# Values estimated by a neural network for possibly hypothetical materials

## Al0.46Hf0.43Si0.11O1.14N0.42 glass
ML-r2SCAN results
remark: a learned potential made the glass
dielectric constant κ (static): 14.0

## Fe15Si53C24H8 glass (at.%, 2.044 g/cc)
ML-r2SCAN results
remark: a learned potential made the glass
dielectric constant κ (static): 14.1